## MgGeN2 [No. 33]
ML-r²SCAN results
κ_L (avg., isotopically pure, 300 K, r2SCAN-BTE): 71 W m⁻¹ K⁻¹

## NaSmUO5 [No. 2]
ML-r²SCAN results
κ_L (avg., isotopically pure, 300 K, r2SCAN-BTE): 2.3 W m⁻¹ K⁻¹

## KBrO4 [Pnma], at 300 K
ML-r²SCAN results
κ_L (isotopically pure): 0.7 W m⁻¹ K⁻¹

## CuIn2AsTe2 [No. 119], calculated at 300 K
ML-r2SCAN+rVV10 results
κ_L (isotopically pure): 9 W m⁻¹ K⁻¹

## AgAlSiO4 [Imm2], at 300 K
ML-r²SCAN results
κ_L (isotopically pure): 2.5 W m⁻¹ K⁻¹

## Yb(H2PO2)3 [No. 12]
ML-r²SCAN results
κ_L (avg., isotopically pure, 300 K, r2SCAN-BTE): 2.3 W m⁻¹ K⁻¹

## BaMn(SeO4)2 [P-1], at 300 K
ML-r2SCAN+U results
κ_L (isotopically pure): 1.3 W m⁻¹ K⁻¹

## AgBiSeS [No. 9]
ML-r2SCAN+rVV10 results
κ_L (avg., isotopically pure, 300 K, r2SCAN-BTE): 0.5 W m⁻¹ K⁻¹

## ZnGa2Se2S2 [C2], at 300 K
ML-r²SCAN results
κ_L (isotopically pure): 11 W m⁻¹ K⁻¹

## ZnTeSe [No. 205], temperature: 300
ML-r2SCAN+rVV10 results
κ_L (avg., isotopically pure, 300 K, r2SCAN-BTE): 0.8 W m⁻¹ K⁻¹

## ordered ScTa0.1Nb0.9O4 [No. 3], temperature: 300
ML-r²SCAN results
κ_L (avg., isotopically pure, 300 K, r2SCAN-BTE): 4 W m⁻¹ K⁻¹

## Sc4MnFeO8 [No. 227], calculated at 300 K
ML-r2SCAN+U results
κ_L (isotopically pure): 13 W m⁻¹ K⁻¹

## Na4Be4ZnGe2Se11 [No. 2], calculated at 300 K
ML-r2SCAN+rVV10 results
κ_L (isotopically pure): 0.8 W m⁻¹ K⁻¹

## La3In2B3O12 [No. 230], calculated at 300 K
ML-r²SCAN results
κ_L (isotopically pure): 5 W m⁻¹ K⁻¹

## Ba2RaGd2ScN5 [No. 15]
ML-r²SCAN results
κ_L (avg., isotopically pure, 300 K, r2SCAN-BTE): 1.8 W m⁻¹ K⁻¹

## Li2Nb7ReO22 [No. 43]
ML-r²SCAN results
κ_L (avg., isotopically pure, 300 K, r2SCAN-BTE): 1.8 W m⁻¹ K⁻¹

## CaMg4S5 [No. 12], temperature: 300
ML-r²SCAN results
κ_L (avg., isotopically pure, 300 K, r2SCAN-BTE): 6 W m⁻¹ K⁻¹

## As2TeS2 [No. 15], calculated at 300 K
ML-r2SCAN+rVV10 results
κ_L (isotopically pure): 1.6 W m⁻¹ K⁻¹

## CsAuBrCl2 [No. 139], calculated at 300 K
ML-r2SCAN+rVV10 results
κ_L (isotopically pure): 0.6 W m⁻¹ K⁻¹

## Ba2Sr2Sb3 [No. 12], calculated at 300 K
ML-r2SCAN+rVV10 results
κ_L (isotopically pure): 1.1 W m⁻¹ K⁻¹

## K6ZnO4 [No. 137], calculated at 300 K
ML-r²SCAN results
κ_L (isotopically pure): 1.6 W m⁻¹ K⁻¹

## PbBe2S3 [No. 9]
ML-r²SCAN results
κ_L (avg., isotopically pure, 300 K, r2SCAN-BTE): 3 W m⁻¹ K⁻¹

## Ba2ScInS5 [No. 36]
ML-r2SCAN+rVV10 results
κ_L (avg., isotopically pure, 300 K, r2SCAN-BTE): 2.2 W m⁻¹ K⁻¹

## MgZnTe2 [R3m], at 300 K
ML-r2SCAN+rVV10 results
κ_L (isotopically pure): 12 W m⁻¹ K⁻¹

## Tb3In5S12 [No. 11], calculated at 300 K
ML-r²SCAN results
κ_L (isotopically pure): 1.2 W m⁻¹ K⁻¹

## Li4Be3ZnAs4S12O4 [P-1]
ML-r²SCAN results
κ_L (avg., isotopically pure, 300 K, r2SCAN-BTE): 2.7 W m⁻¹ K⁻¹

## Zr2Ti3GeO12 [P-1], temperature: 300
ML-r²SCAN results
κ_L (avg., isotopically pure, 300 K, r2SCAN-BTE): 3.1 W m⁻¹ K⁻¹

## La8Co3NiO20 [No. 163], calculated at 300 K
ML-r2SCAN+U results
κ_L (isotopically pure): 2.6 W m⁻¹ K⁻¹

## CaBr2 [No. 129], calculated at 300 K
ML-r2SCAN+rVV10 results
κ_L (isotopically pure): 1.7 W m⁻¹ K⁻¹

## Zn2IBr5 [C2], temperature: 300
ML-r2SCAN+rVV10 results
κ_L (avg., isotopically pure, 300 K, r2SCAN-BTE): 0.4 W m⁻¹ K⁻¹

## Fe3Tc3NiPd2O12 [No. 51], calculated at 300 K
ML-r2SCAN+U results
κ_L (isotopically pure): 12 W m⁻¹ K⁻¹

## AgCd2AlSe4 [No. 121], temperature: 300
ML-r2SCAN+rVV10 results
κ_L (avg., isotopically pure, 300 K, r2SCAN-BTE): 1.5 W m⁻¹ K⁻¹